According to ML-HSE06+SOC, CdSe/AlAs0.125Sb0.875 on InAs(001) (remark: this method failed a lab check) has a valence band discontinuity ΔE_v (positive if higher in CdSe) of -1.11 eV.

At the ML-HSE06+SOC level, the ZnSTe (50% Te)/AlP heterojunction, strained to AlAs₀.₉₃₇₅P₀.₀₆₂₅ (001) (remark: this method failed a lab check) shows a valence band discontinuity ΔE_v (positive if higher in ZnS₀.₅Te₀.₅) of 0.46 eV.

At the ML-HSE06+SOC level, In0.3125Al0.6875As0.375Sb0.625/InSb on GaSb(001) (remark: this method failed a lab check) shows a valence band discontinuity ΔE_v (positive if higher in In₀.₃₁₂₅Al₀.₆₈₇₅As₀.₃₇₅Sb₀.₆₂₅) of -0.75 eV.

According to ML-HSE06+SOC, the GaAsSb (81.25% Sb)/AlAsSb (75% Sb) heterojunction, strained to InP (001) (remark: this method failed a lab check) has a valence band discontinuity ΔE_v (positive if higher in GaAs₀.₁₈₇₅Sb₀.₈₁₂₅) of 0.50 eV.